Estimates, from a fitted model

Columns: ML-estimated lattice constant [ångströms]; ML-estimated θ_D [K]
Mg0.8Cd0.2P2 [I4122] | 7.7 374
cubic C2CaInIr6 [#221] | 5.33 271
tetragonal As2BrLuO4 [#123] | 3.97 313
cubic C3HfTiW [#225] | 3.98 617
rhombohedral IrO6RbSr3 [#167] | 10.0 325
rhombohedral LaFe0.25Mn0.75O3 [#167] | 5.53 422
tetragonal Ga2GdPt2 [#139] | 4.25 196
hexagonal CNb2Te [#194] | 3.30 331